Surrogate-model predictions

surrogate r2SCAN+rVV10 run on Zr (0001)/Ag2SO4 (001) stack (remark: this method failed a lab check: work of separation) finished: work of interfacial separation = 3.41 J m⁻²
surrogate r2SCAN+rVV10 run on R-3m Ti8C5(01-12) on F-43m CdS(100) (remark: this method failed a lab check: work of separation) finished: work of interfacial separation = 2.58 J m⁻²
surrogate r2SCAN+rVV10 run on Ti2AlC (0001)/KPrS2 (10-14) stack (remark: this method failed a lab check: work of separation) finished: work of interfacial separation = 1.54 J m⁻²
surrogate r2SCAN+rVV10 run on TbTe (100)/TcP3 (100) stack (remark: this method failed a lab check: work of separation) finished: work of interfacial separation = 1.39 J m⁻²
surrogate r2SCAN+rVV10 run on TaMoN (001)/ZrAl3 (001) stack finished: work of interfacial separation = 2.02 J m⁻²
surrogate r2SCAN+rVV10 run on C2/m CoGe(110) on Pm-3m LuPd(110) finished: work of interfacial separation = 2.91 J m⁻²
surrogate r2SCAN+rVV10 run on NbGe2 (10-10)/Ni2Si (100) stack finished: work of interfacial separation = 3.49 J m⁻²
surrogate r2SCAN+rVV10 run on BaCO3 (001)/CuGaS2 (103) stack finished: work of interfacial separation = 0.36 J m⁻²